Approximate values from a learned model for materials that may not exist:

ML-DFT-r2SCAN predicts that Au2 Pt1 Zr1 (I-4m2) has an ε<sub>2</sub> at 1.25 eV excluding the intraband (Drude) term of 20.7.
ML-DFT-r2SCAN gives ZrZnIn (P63/mmc) an ε<sub>2</sub> at 1.25 eV excluding the intraband (Drude) term of 23.5.
ML-DFT-r2SCAN gives Ni6 Sc1 Te8 (R-3) an ε<sub>2</sub> at 1.25 eV excluding the intraband (Drude) term of 25.3.
ML-DFT-r2SCAN gives Cr2 Ni1 Zn1 (I-4m2) an ε<sub>2</sub> at 1.25 eV excluding the intraband (Drude) term of 27.9.
ML-DFT-r2SCAN predicts that Al3 Cu1 Pd2 (P-3m1) has an ε<sub>2</sub> at 1.25 eV excluding the intraband (Drude) term of 5.45.
ML-DFT-r2SCAN gives Ac1 F1 W2 (Fm-3m) an ε<sub>2</sub> at 1.25 eV excluding the intraband (Drude) term of 18.2.
ML-r²SCAN+rVV10 predicts that Al4 As3 Se1 (Cmmm) has an ε<sub>2</sub> at 1.25 eV excluding the intraband (Drude) term of 2.38.
ML-DFT-r2SCAN gives Al1 Pd1 Sn2 Y4 (R-3m) an ε<sub>2</sub> at 1.25 eV excluding the intraband (Drude) term of 25.7.
ML-DFT-r2SCAN gives Co2 Sc1 Ti1 (P4/mmm) an ε<sub>2</sub> at 1.25 eV excluding the intraband (Drude) term of 10.9.
ML-DFT-r2SCAN predicts that Ga2 La3 Mg1 (P4/mmm) has an ε<sub>2</sub> at 1.25 eV excluding the intraband (Drude) term of 41.8.
ML-DFT-r2SCAN gives As2 Pd4 Sr1 V1 (P4/mmm) an ε<sub>2</sub> at 1.25 eV excluding the intraband (Drude) term of 23.9.
ML-DFT-r2SCAN predicts that La2Cr3Bi2 (I213) has an ε<sub>2</sub> at 1.25 eV excluding the intraband (Drude) term of 17.8.
ML-DFT-r2SCAN predicts that Ca2 Cu1 Zn6 (P-3m1) has an ε<sub>2</sub> at 1.25 eV excluding the intraband (Drude) term of 35.7.
ML-DFT-r2SCAN gives HfMnCo (Imma) an ε<sub>2</sub> at 1.25 eV excluding the intraband (Drude) term of 32.8.
ML-DFT-r2SCAN predicts that Ge6InMg (P42/m) has an ε<sub>2</sub> at 1.25 eV excluding the intraband (Drude) term of 20.0.
ML-DFT-r2SCAN predicts that Fe1 Sb3 Sc1 (Pbcm) has an ε<sub>2</sub> at 1.25 eV excluding the intraband (Drude) term of 29.0.